# Values estimated by a neural network for real and hypothetical materials (not calculations)

* NiMg5O6 (space group C2/m, monoclinic): ML-r2SCAN+U and HSE06 εs 10
* CaFe2Sb2P6O24 (space group R-3, rhombohedral): ML-r2SCAN+U and HSE06 εs 8
* ZnLuCsF6 (space group Pnma, orthorhombic): ML-PBE0 εs 8
* Bi4Se5S (space group R-3m, rhombohedral): ML-r2SCAN+rVV10 εs 64
* IrCaF6 (space group R-3, rhombohedral): ML-r2SCAN and HSE06 εs 4.8
* Zn6V4Sb2O21 (space group P1, triclinic): ML-r2SCAN εs 12
* InAlB2O6 (space group C2, monoclinic): ML-r2SCAN εs 8
* Dy2Be2GeO7 (space group P-421m): ML-r2SCAN εs 12
* NaKSeO4 (space group I-4, tetragonal): ML-r2SCAN εs 5.5
* Ca2SrMgS4 (space group Imma, orthorhombic): ML-r2SCAN and r2SCAN+rVV10 εs 13
* Co2Sb2O5 (space group P-1, triclinic): ML-r2SCAN+U and HSE06 εs 11
* Ti6GaSbO16 (space group P2, monoclinic): ML-r2SCAN+U, with HSE06's ε∞ εs 43
* V3Tc9Hg2Te12W2Se16 (space group P3m1): ML-r2SCAN and r2SCAN+rVV10 εs 16
* Mn2SrP2 (space group P-42_1m, tetragonal): ML-PBEsol+U εs 20
* NaLi3WO5 (space group P-1): ML-r2SCANh εs 12
* Mg2SSe (space group P3m1, trigonal): ML-r2SCAN and r2SCAN+rVV10 εs 6.5
* Be3Gd2Te2O12 (space group I4_1/acd, tetragonal): ML-r2SCAN, with HSE06's ε∞ εs 11
* Be2LiNa2F7 (space group P-42_1m, tetragonal): ML-r2SCAN εs 5.9
* Fe6Mn5O16 (space group Cmce): ML-r2SCAN+U and HSE06 εs 15
* SnK2O3 (space group Cmcm, orthorhombic): ML-r2SCAN εs 10
* CoLiGeO4 (space group Pnma, orthorhombic): ML-r2SCAN+U and HSE06 εs 9
* Mg2HgS3 (space group Pmc2_1, orthorhombic): ML-r2SCANh εs 9
* Al3Ga2Lu3O12 garnet: ML-r2SCAN εs 12
* OsSn3O8 (space group P-1): ML-r2SCAN εs 15
* Cs2Hg2S3O12 (space group P2_13, cubic): ML-HSE06 εs 9
* GaMgON (space group Pca2_1, orthorhombic): ML-r2SCAN εs 8
* AgCr2F7 (space group C2/c): ML-r2SCAN εs 7
* BeN (space group C2/m): ML-r2SCAN and HSE06 εs 7
* NH4Al(CO3)(OH)2 (space group Pnma): ML-r2SCAN and r2SCAN+rVV10 εs 5.4
* FeCuSe2 (space group P-42m, tetragonal): ML-r2SCAN εs 16
* Si2C (space group P4_32_12, tetragonal): ML-r2SCAN εs 16
* PbAsO2Cl (space group P-1, triclinic): ML-r2SCAN εs 22